Surrogate-model predictions

Q: What does ML-r2SCAN+rVV10 give for P63/mmc Be (0001)/P21/c MoO2 (010)?
A: The work of separation per unit area is 2.75 J m-2.

Q: What does ML-r2SCAN+rVV10 give for Pd (111) on Ti2N (111) (remark: this method has passed no lab check, and failed one on pairs that react)?
A: The interface separation energy is 4 J m-2.

Q: What does ML-r2SCAN+rVV10 give for P4/mmm FePd (001)/P63/mmc Ti2AlN (10-10)?
A: The work of separation per unit area is 3.67 J m-2.

Q: What does ML-r2SCAN+rVV10 give for Pm-3n V3Si (110)/Fm-3m LaMg3 (111)?
A: The work of separation per unit area is 2.79 J m-2.

Q: What does ML-r2SCAN+rVV10 give for I4/m Nb4N5(100) on Fm-3m TbAs(100)?
A: The work of separation per unit area is 1.52 J m-2.

Task: estimate the ML-r2SCAN+rVV10 result for P63/mmc WB2 (10-12)/R-3c InF3 (01-12) (remark: this method failed a lab check: work of separation).
Answer: work of separation per unit area 1.34 J m-2

Q: What does ML-r2SCAN+rVV10 give for Pm-3m Cu3Au (111)/P-3m1 CaMg2As2 (0001) (remark: this method failed a lab check: work of separation)?
A: The work of separation per unit area is 1.4 J m-2.

Task: estimate the ML-r2SCAN+rVV10 result for I4/mmm Ba2ZnN2(101) on P-3m1 SrMg2N2(0001).
Answer: work of separation per unit area 0.78 J m-2

Q: What does ML-r2SCAN+rVV10 give for Pnma NiGe (011)/Pm-3m ZrRu (100)?
A: The work of separation per unit area is 3.8 J m-2.

Task: estimate the ML-r2SCAN+rVV10 result for C2/m TaTe2 (20-1)/P63/mmc WSe2 (0001) (remark: this method failed a lab check: work of separation).
Answer: work of separation per unit area 0.29 J m-2

Q: What does ML-r2SCAN+rVV10 give for P63/mmc Re (0001)/P-3m1 Ti2O (10-10)?
A: The work of separation per unit area is 5.35 J m-2.

Q: What does ML-r2SCAN+rVV10 give for Fd-3m LuIr2 (111)/P-3m1 SrMg2N2 (0001) (remark: this method failed a lab check: work of separation)?
A: The work of separation per unit area is 1.96 J m-2.